# Surrogate-model predictions for materials that may not exist (not first-principles results)

NbVS4 (niobium vanadium sulfide) (Pmmn) by ML-r2SCAN+rVV10 => Im(ε) at 633 nm 8.5
93.6BaO–6.4P2O5 glass (mol%) by ML-r2SCAN+rVV10 (remark: a learned potential made the glass) => avg. bond length 2.619 Å
NbIn3 (I4/mmm) by ML-r²SCAN => vibrational Helmholtz energy A_vib at 50 K 23.5 meV atom⁻¹
Ca3MgTi4TeO14 (R-3c) by ML-r²SCAN => in-plane electron effective mass m*_ab 4.5 m0
InAl3 intermetallic (C2/m) by ML-r²SCAN => vibrational Helmholtz energy A_vib at 1000 K -388 meV atom⁻¹
Zn2TiO4 (zinc titanium oxide) (Imma), O_i defect by ML-HSE (remark: further charges may be stable) => (0/+) thermodynamic transition level below the conduction band edge 2.45 eV
Mg4AlZn2Ni27Pt2 (P1) by ML-r²SCAN => universal elastic anisotropy index 0.57
CsKNa2Li12Si4O16 (I4/m) by ML-r2SCAN shifted to the HSE06 gap => static electronic birefringence 0.0060
Ca3Al2(SO3)6 (R-3c) by ML-r²SCAN => hole effective mass along the c axis 18.7 m0
SrMn5Al8Hg (P-3m1) by ML-r²SCAN => Young's modulus 117 GPa
NaDySrWO6 (P21) by ML-r2SCAN+U => atomic volume 13.1 Å^3/atom
C15H14ClN (Cc) by ML-r2SCAN+rVV10 => hole effective mass along the c axis 6.1 m0
Sn2SeTe (Pmn21) by ML-r2SCAN + spin-orbit coupling => spin splitting of the conduction band 31.2 meV
AlAs0.0625P0.375Sb0.5625/AlAs0.4375Sb0.5625 on InP(001) by ML-HSE06 + spin-orbit coupling => predicted bandgap of the second layer 1.49 eV
Yb4Ga2Bi2Se3 (R-3m) by ML-r²SCAN => Young's modulus 77 GPa
LiSr4Tm3Se8 (lithium strontium thulium selenide) (R-3m) by ML-r2SCAN+rVV10 => density 5.97 g/cm³